Estimates from a network trained on simulations

Task: estimate the ML-r²SCAN+rVV10 shifted to the HSE06 gap result for C14Cl14MnN10 (P-1).
Answer: n∞ 1.80

Q: What does ML-r²SCAN shifted to the HSE06 gap give for orthorhombic HLiO5Si2 (#62)?
A: The n∞ is 1.520.

Task: estimate the ML-r²SCAN shifted to the HSE06 gap + spin-orbit coupling result for C4H16Cd2O15S (C2/c).
Answer: n∞ 1.585

Task: estimate the ML-r²SCAN+rVV10 shifted to the HSE06 gap result for triclinic H18N2O12Zn (#2).
Answer: n∞ 1.521

Q: What does ML-r²SCAN shifted to the HSE06 gap give for Na3LuSc2Nb2O11 (P-3m1)?
A: The n∞ is 1.97.

Task: estimate the ML-r²SCAN+U shifted to the HSE06 gap result for triclinic BaCrF5Te (#1).
Answer: n∞ 1.82

Task: estimate the ML-r²SCAN+rVV10 shifted to the HSE06 gap result for Cs3Bi10AtCl18 (P3121).
Answer: n∞ 2.31

Q: What does ML-r²SCAN shifted to the HSE06 gap give for rhombohedral O14PbTi3Y4 (#166)?
A: The n∞ is 2.14.